Output of a DFT surrogate for possibly hypothetical materials (not first-principles results):

With ML-r2SCAN+rVV10 with HSE06 band edges, we obtain for the point defect Mn_Pt in platinum disulphide [P3̄m1] (remark: further charges may be stable) an acceptor ionization energy (-/0) of 0.82 eV. Calculations on amorphous Ti66Hf34 oxide with ML-r2SCAN (remark: a learned potential made the glass) yield a static dielectric constant of 26.0. With ML-r2SCAN+rVV10, we obtain for Pt(001) on B-ended ZrB2(0001) (aluminium diboride structure) (remark: this method failed a lab check) an ideal work of separation (W_sep) of 5.13 J/m2. With ML-r2SCAN+rVV10, we obtain for Re(0001) on NaCl(110) (rock salt structure) (remark: this method failed a lab check) an ideal work of separation (W_sep) of 0.60 J/m2. With an ML model of a learned potential, we obtain for amorphous As15Ge11Si8Se66 a mass per unit volume of 3.80 g cm⁻³. Calculations on Pb₂Cu₂US₅ [C2/m] with ML-r2SCAN yield an effective mass of a hole (m*h) of 2.33 m0. Calculations on Mg₂Pt₄GeSb₃ [P4̄m2] with ML-r2SCAN yield an ωp of 4.60 eV. Calculations on BeO (101̄0)/CaNb₂O₄ (100) with ML-r2SCAN+rVV10 with HSE06 band edges yield a valence-band offset (BeO minus CaNb₂O₄) of -5.32 eV. Calculations on La₃Y₂Ga₅Ni₇Rh₃ [P6₃/m] with ML-r2SCAN yield an ωp of 2.48 eV. With ML-r2SCAN+rVV10, we obtain for a (112̄4)-oriented surface of Mn₂In₂Ni₂Te₇ [P6̄c2] a surface energy γ of 0.50 J/m2. Calculations on a dilute Sn solute in Cu [Fm-3m] with ML-r2SCAN yield an enthalpy of dissolution of the solute from its elemental form of 0.53 eV. Calculations on TaNb₂N₅ [Cmc2₁] with ML-r2SCANh yield an estimated energy band gap of 1.98 eV.